Estimates, from a fitted model

For each compound: ML-estimated formation enthalpy [eV/atom]; ML-estimated volume per atom V₀ [Å³ per atom]; ML-estimated melting temperature T_m [kelvin]; ML-estimated thermal conductivity [W/(m K)]; ML-estimated Young's modulus [gigapascals]
TiSiSn2Rh3: -0.72 16.32 1630 6.0 191
Cu0.9Ca0.1AsO5.5H4 (P-1): -1.19 9.64 753 2.56 62
MoK4S2O11: -2.02 15.85 861 1.36 34.5
Cs3ICl4: -1.85 38.9 663 0.455 13.2
Mo0.96Re0.04: -0.01 15.49 2782 110 329
PdClF5: -1.01 15.40 350 1.39 21.1
Rh3K5F14: -2.47 14.70 960 1.51 46.8
Pd2NbGa: -0.50 15.22 1587 10.7 109
TeO4: -0.46 13.43 661 11.5 104
LaGe2N4: -0.69 13.74 1687 7.1 190
W2N: -0.18 11.91 2592 28.5 385
TiRb2I6: -1.26 40.8 762 0.451 14.9
Al8TmTe4: -0.43 24.1 1207 9.6 66
BeAl2H8: -0.03 11.70 467 7.9 29.6
AgTbSe2 (I4_1/amd): -1.36 24.7 1455 0.95 63
Cr1.31Ni4.69: 0.00 11.10 1550 28.6 248
RuRb: 0.39 36.6 772 16.8 17.5
SnRu: -0.19 18.12 1770 15.1 177
Hf2B: -0.56 15.99 2427 28.6 245
TeS: 0.00 27.7 589 1.91 32.5
NaBTe2O3F6: -2.23 14.41 616 0.92 34.2
MgLi6F8: -3.32 8.98 1031 5.3 100
MgY2S4: -2.18 24.2 1840 3.39 65
Rb2TiNbF11: -3.35 16.36 656 0.92 31.5
Hf3Dy3Sb7: -0.95 25.1 1921 10.0 113
Zr0.9Ti0.1N0.97O0.23: -2.12 11.70 2570 12.2 320
Na10Si4O13 (P-1): -2.62 12.71 1346 2.83 80
NbAl1.71Ru0.29: -0.47 15.87 1900 8.6 229
LiNO2: -1.00 11.09 524 2.54 38.3
Tl0.5Cu1.3S: -0.29 18.48 948 1.75 42.2
Ir4Sm5: -0.69 22.8 1588 7.4 82
Br3N: 0.20 29.6 249 1.33 13.0